These calculated values have been blurred a little, so none is exact.

We consider interstitial Mo diffusion in β-gallium oxide (C2/m, No. 12, net charge +4, unpaired electrons: 2) (remark: r2SCAN's barrier changed by +0.31 eV from the smaller supercell to the larger, so it may not be converged in the cell's size; In r2SCAN a form with the displaced host atom further from the guest, or the host further rearranged, lies up to 0.3 eV below the lowest compact form), for which the approximate DFT (r2SCAN) migration energy barrier along the [0 0 1] direction is 1.75 eV.
Density functional theory with approximate hybrid DFT (HSE06) puts the E(N site, 4th atomic layer of GaN) − E(main interface site) for the Al₀.₂₅Ga₀.₇₅N/GaN(0001) heterostructure with an interfacial N atom replaced by S (2.85 × 10¹⁴ atoms per square centimeter) at about 0.02 eV.
Going by approximate DFT (r2SCAN), the migration barrier for 3D diffusion for interstitial N diffusion in fcc platinum (Fm3̄m, No. 225) should be about 2.1 eV.
Note that the approximate DFT (r2SCAN) site energy when replacing indium in the interior of In₀.₅Al₀.₅As, with the main interface site taken as zero for boron sitting on aluminum or indium sites where the In₀.₅Al₀.₅As layer meets the underlying InP(001) (1.43 × 10¹⁴ atoms per square centimeter) is about 0.35 eV.
With exchange and correlation described by approximate LDA (Quantum ESPRESSO, on a learned potential's structure, mesh ang: 32), the E_seg per defect for a (10-12) grain boundary in Ru with C in hole 1 is 0.07 eV.
The approximate hybrid DFT (HSE06) metastable trap depth Ec − Et (0/1-) for a Te monovacancy adjacent to a Zn monovacancy in zinc telluride (F4̄3m, No. 216) is about -0.05 eV.
Approximate r2SCAN with HSE06 band edges puts the barrier height ΦBp for a crystalline Cd/a-Al₂O₃ stack (remark: a learned potential made the glass; doubtful) at about 4.12 eV.
With the approximate DFT (r2SCAN) functional, the segregation energy at the most favorable site for Na dissolved in Mo at 550 K works out to about -0.98 eV.
